Learned estimates of DFT results for materials that may not exist (not simulated directly):

At the ML-r²SCAN+rVV10 level, K3Ag3As2I4F12 (space group C2/m) (remark: without LO-TO splitting) shows a top zone-centre optical mode of 683 cm^-1.

According to ML-DFT (r2SCAN), AgNiF3 (space group #164) (remark: without LO-TO splitting) has a top zone-centre optical mode of 462 cm^-1.

At the ML-DFT (r2SCAN) level, MgZn5Si2O10 (space group P6/mmm) (remark: without LO-TO splitting) shows a top zone-centre optical mode of 989 cm^-1.

At the ML-r²SCANh level, K3La3ZrS8 (space group #166) (remark: without LO-TO splitting) shows a top zone-centre optical mode of 293 cm^-1.

According to ML-r²SCAN+U, MnScTiO5 (space group #36) (remark: without LO-TO splitting) has a top zone-centre optical mode of 790 cm^-1.

At the ML-DFT (r2SCAN) level, YLiSe2 (space group #19) (remark: without LO-TO splitting) shows a top zone-centre optical mode of 313 cm^-1.

According to ML-DFT (r2SCAN), K10Cd3Ge10Pb2O30 (space group #74) (remark: without LO-TO splitting) has a top zone-centre optical mode of 884 cm^-1.

At the ML-r²SCANh level, HfMnO4 (space group Cmmm) (remark: without LO-TO splitting) shows a top zone-centre optical mode of 793 cm^-1.

According to ML-DFT (r2SCAN), AgTeF6 (space group #225) (remark: without LO-TO splitting) has a top zone-centre optical mode of 474 cm^-1.

According to ML-DFT (r2SCAN), SrGa2O4 (space group I4/mcm) (remark: without LO-TO splitting) has a top zone-centre optical mode of 765 cm^-1.

According to ML-DFT (r2SCAN), Au3Si (space group #140) (remark: without LO-TO splitting) has a top zone-centre optical mode of 356 cm^-1.

According to ML-DFT (r2SCAN), La15Ta6Nb2Al2O44 (space group Fdd2) (remark: without LO-TO splitting) has a top zone-centre optical mode of 830 cm^-1.

At the ML-DFT (r2SCAN) level, Mg5Al6O14 (space group #10) (remark: without LO-TO splitting) shows a top zone-centre optical mode of 842 cm^-1.

According to ML-DFT (r2SCAN), In4Fe7Se14 (space group #15) (remark: without LO-TO splitting) has a top zone-centre optical mode of 249 cm^-1.

According to ML-DFT (r2SCAN), Hf3Ta2B6 (space group #65) (remark: without LO-TO splitting) has a top zone-centre optical mode of 753 cm^-1.

At the ML-r²SCAN+rVV10 level, AlGa2S4 (space group #6) (remark: without LO-TO splitting) shows a top zone-centre optical mode of 477 cm^-1.